According to ML-r2SCAN+rVV10, Pm-3m LaB6(111) on P63mc AlN(0001)B, fit 2 (remark: this method failed a lab check) has a work of separation of 2.41 J/m².
According to ML-r2SCAN+rVV10 with HSE06 band edges, Fm-3m Ag(111) on Cccm SrGa2Te4(010) (remark: this method failed a lab check) has an electron barrier of -0.03 eV.
At the ML-r2SCAN+rVV10 and PBEsol+U level, SrCaHgS3 (Cmcm) shows an electronic permittivity of 5.91.
According to ML-HSE06 + SOC, In0.5625Al0.4375As/Hg0.1875Zn0.8125S0.375Se0.625 on GaP0.75Sb0.25(001) (remark: this method failed a lab check) has an electron barrier from the first layer into the second of -0.28 eV.
According to ML-r2SCAN and HSE06, CeLi4Se8Y3 (R-3m, no. 166) has an electronic permittivity of 5.37.
At the ML-DD-RSH-CAM level, a P substitutional on Se in SeSr (P63mc, no. 186) (remark: further charges may be stable) shows a transition level above valence band (+1/0) of 1.29 eV.
According to ML-HSE06 + SOC, the In0.1875Ga0.8125Sb/In0.3125Al0.6875As0.5625Sb0.4375 interface (substrate: InP(001)) (remark: this method failed a lab check) has a hole barrier from the first layer into the second of 0.79 eV.
According to ML-r2SCAN+rVV10, Ga2KTe3Tl (C2/m, no. 12) has a hole mass of 0.54 m_e.
According to ML-HSE06 + SOC, In0.9375Ga0.0625As/In0.5625Al0.4375As0.6875Sb0.3125 on InAs(001) (remark: this method failed a lab check) has a hole barrier from the first layer into the second of -0.08 eV.
At the ML-PBE0 level, B on Si's site in Si3N4 (P63/m) (remark: further charges may be stable) shows a transition level above valence band (0/-1) of 1.01 eV.
At the ML model of a learned potential level, melt-quenched amorphous silicon-antimony-selenium (10 at.% Si, 5 at.% Sb and 85 at.% Se) shows a density of 3.95 g/cm³.
At the ML-r²SCAN level, MgTe2 (Pa-3, no. 205) (remark: without LO-TO splitting) shows a highest zone-center phonon of 221 cm-1.
At the ML-r2SCAN+rVV10 with HSE06 band edges level, LaH2(110) (Fm-3m)/NaBr(100) (Fm-3m) (remark: this method failed a lab check) shows an electron barrier of 0.55 eV.
At the ML-r2SCAN+rVV10 with HSE06 band edges level, NiBr2(0001) (R-3m) deposited on MgO2H2(0001) (P-3m1) shows a valence offset (film less substrate) of -1.32 eV.
At the ML-r2SCAN+rVV10 with HSE06 band edges level, the Sb(01-12)/BiOI monolayer junction (remark: this method failed a lab check) shows an electron barrier of -0.31 eV.
At the ML-r²SCAN level, melt-quenched amorphous Si24.3Al9.1Y1.8O64.9 (remark: a learned potential made the glass) shows an estimated gap with tail states of 4.77 eV.
According to ML-r²SCAN, the K2Li2O4Pb(1 0 0) surface (C2/m, no. 12) has an ionization potential of 3.23 eV.
According to ML-HSE, the Ge3Li16Na8P12(1 0 -2) surface (P-1, no. 2) (from the bulk band edges) has an ionization potential of 3.53 eV.
At the ML-r²SCAN level, amorphous In23Se55Te22 (remark: a learned potential made the glass) shows a static dielectric constant of 23.2.
At the ML-r2SCAN+rVV10 level, Ba7SSe5 (Cmcm, no. 63) shows a plasma frequency of 1.14 eV.
According to ML-r2SCAN+D3, melt-quenched amorphous magnesium-germanium-selenium (16 at.% Mg, 45 at.% Ge and 39 at.% Se) (remark: a learned potential made the glass) has a formation energy of -0.38 eV/atom.
At the ML-r2SCAN+rVV10 level, melt-quenched amorphous germanium-antimony-sulfur (7 at.% Ge, 61 at.% Sb and 32 at.% S) (remark: a learned potential made the glass) shows a Young's modulus of 27.8 GPa.
At the ML-HSE level, Ba4Cu3O6Se (Im-3m, no. 229) shows an estimated band gap of 1.13 eV.
At the ML-r2SCAN+rVV10 level, Na3Nb7O19 (P63/m, no. 176) shows a formation energy of -2.83 eV/atom.